Calculated results with some random noise added

1. alpha-quartz silica, Ge–vacancy complex (GeSi–VSi): approximate HSE06 hybrid DFT (remark: Ge_Si–v_Si(-1) may not be converged; Ge_Si–v_Si can rearrange into a lower defect) E_bind ((Ge_Si–V_Si) (q = -1) from Ge_Si (q = 0) + V_Si (q = -1), energy cost of separating the pair) 1.6 eV
2. 4H-silicon carbide (P6₃mc), Be–Ga complex (BeSi–GaSi): approximate HSE06 hybrid DFT E_bind ((Be_Si–Ga_Si) (q = 0) from Be_Si (q = 0) + Ga_Si (q = 0), energy cost of separating the pair) 0.07 eV
3. A-lanthana, Y–O complex (Y_La–Oᵢ): approximate HSE06 hybrid DFT E_bind ((Y_La–Oᵢ) (q = -2) from Y_La (q = 0) + Oᵢ (q = -2), energy cost of separating the pair) 0.59 eV
4. cubic scandia (Ia3̄), F–Zr complex (FO–ZrSc): approximate HSE06 hybrid DFT E_bind ((F_O–Zr_Sc) (q = 0) from F_O (q = +1) + Zr_Sc (q = -1), energy cost of separating the pair) 0.66 eV
5. w-aluminum nitride, Ge–H complex (Ge_Al–Hᵢ): approximate HSE06 hybrid DFT E_bind (neutral defects, energy cost of separating the pair) 3.25 eV
6. wurtzite GaN (P63mc), As on N's site next to Be on Ga's site: approximate HSE06 hybrid DFT (remark: As_N–Be_Ga(+4) can rearrange into a lower defect; As_N–Be_Ga(+4) has rearranged away from the named sites; As_N–Be_Ga(+4) may not be converged; As_N–Be_Ga can rearrange into a lower defect) E_bind ((As_N–Be_Ga) (q = +4) from As_N (q = +1) + Be_Ga (q = 0) + 3 h⁺, energy cost of separating the pair) 2.29 eV
7. cubic Y2O3 (Ia-3), interstitial O next to interstitial O: approximate HSE06 hybrid DFT (remark: O_i–O_i(-4) is lower with its parts further apart) E_bind ((Oᵢ–Oᵢ) (q = -4) from Oᵢ (q = -2) + Oᵢ (q = -2), energy cost of separating the pair) -0.77 eV
8. cubic boron nitride, Si–vacancy complex (SiB–VB): approximate HSE06 hybrid DFT E_bind ((Si_B–V_B) (q = -1) from Si_B (q = +1) + V_B (q = -2), energy cost of separating the pair) 2.29 eV